* a-Si0.63Y0.26La0.11O1.298N0.345: ML-HSE06 (remark: a learned potential made the glass) estimated electronic band gap taking tail states into account 4.68 eV
* IrPt2Nb4 (R-3m): ML-r2SCAN plasma frequency 4.63 eV